Surrogate-model predictions for possibly hypothetical materials (not first-principles results).

Crystal; Space group; Case; Theory; Surface energy γ [J/m^2]
monoclinic Ag₄Au₃Pd; #12; (001)-oriented surface; ML-r²SCAN; 1.04